These calculated values have been blurred a little, so none is exact

When the nearest-neighbour pair of C substituting for N and B occupying one N site in bulk hexagonal BN is calculated with approximate HSE06, the binding energy (attraction positive) for B_N(-1) + C_N(-1) → B_N–C_N(-2) is -1.29 eV.
We ran approximate HSE06 on a nearest-neighbor pair of Ga at a Cd site and a Cl atom occupying a Te site in zinc-blende CdTe in F-43m and found that its binding energy (positive if they attract) (Cl_Te(+1) + Ga_Cd(+1) + 2 e⁻ → Cl_Te–Ga_Cd(0)) is 0.59 eV.
We ran approximate HSE06 on a nearest-neighbor pair of titanium substituting for hafnium and a nitrogen atom occupying an oxygen site in polar orthorhombic HfO2 and found that its binding energy (positive if they attract) (N_O(-1) + Ti_Hf(-2) + 2 e⁻ → N_O–Ti_Hf(-5)) is -0.48 eV.
We ran approximate HSE06 on Be on Ga's site next to In on Ga's site in wurtzite GaN and found that its pair binding energy at total charge 0 is 0.21 eV.
We ran approximate HSE06 on a vacant oxygen site next to a V_O vacancy in bixbyite Sc2O3 and found that its binding energy of the +4 complex is -1.17 eV.
When a complex of a vacant O site and the Y vacancy in bixbyite Y2O3 is calculated with approximate HSE06, the binding energy of the neutral pair is 5.73 eV.
When an O_As substitution beside boron replacing a gallium atom in zinc-blende GaAs is calculated with approximate HSE06, the energy lowering upon pairing, B_Ga(0) + O_As(+1) → B_Ga–O_As(+1) is 0.13 eV.
We ran approximate HSE06 on substitutional Al on the Hf site in the first coordination shell of substitutional Al on the Hf site in HfZrO4 in Pc (an ordered alloy) (remark: the host may rearrange around Al_Hf–Al_Hf(0)) and found that its neutral binding energy is 1.72 eV.
When the first-neighbour pair formed by one Mg atom in place of a host Ga atom and the Mg_Ga substitutional defect in β-Ga2O3 is calculated with approximate HSE06, the fixed-charge binding energy for Mg_Ga(-1) + Mg_Ga(-1) → Mg_Ga–Mg_Ga(-2) is -0.17 eV.
When Al on In's site next to interstitial H in bixbyite In2O3 in Ia-3 is calculated with approximate HSE06, the binding energy at E_F = the conduction band's bottom is 0.16 eV.
We ran approximate HSE06 on one Ga atom in place of a host Si atom next to Sn occupying one Si site in α-quartz SiO2 and found that its fixed-charge binding energy for Ga_Si(-1) + Sn_Si(0) → Ga_Si–Sn_Si(-1) is 0.06 eV.
We ran approximate HSE06 on one N atom in place of a host C atom paired with a vacant C site at nearest-neighbour distance in 3C-SiC and found that its fixed-charge binding energy for N_C(+1) + v_C(0) + 2 e⁻ → N_C–v_C(-1) is 0.77 eV.
We ran approximate HSE06 on a single Cl atom replacing O and the N-on-O substitution side by side in monoclinic ZrO2 (remark: Cl_O–N_O(+6) may not be converged) and found that its fixed-charge binding energy for Cl_O(+1) + N_O(+5) → Cl_O–N_O(+6) is 0.14 eV.
We ran approximate HSE06 on a complex of the O monovacancy and C on the N sublattice at nearest-neighbour separation in orthorhombic Si2N2O and found that its binding energy (attraction positive) for C_N(0) + v_O(0) → C_N–v_O(0) is 0.23 eV.
When a complex of N on the O site and Y on the Ge site in alpha-quartz GeO2 in P3121 is calculated with approximate HSE06 (remark: N_O–Y_Ge can rearrange into a lower defect; Y_Ge can rearrange into a lower defect), the binding energy of the pair in charge state -2 is -1.12 eV.
We ran approximate HSE06 on Ga occupying one Mg site immediately neighbouring B at a site normally held by Mg in rock-salt MgO and found that its binding energy at E_F = mid-gap is -0.12 eV.